compound & theory & remark & per-atom formation energy [eV per atom] \\
\hline
amorphous Ge$_{34}$Si$_{11}$As$_{13}$Se$_{42}$ (at.%) & ML-r²SCAN+D3 & a learned potential made the glass & -0.1 \\
amorphous Ge$_{18}$Sb$_{5}$S$_{77}$ (at.%) & ML-r²SCAN+D3 & a learned potential made the glass & -0.1 \\
amorphous Ge$_{28}$As$_{12}$Sb$_{18}$Te$_{42}$ (at.%) & ML-r²SCAN+D3 & a learned potential made the glass & 0.1 \\
amorphous Si47Ta41Al12 oxynitride with 35% N & ML-r²SCAN & a learned potential made the glass & -2.2 \\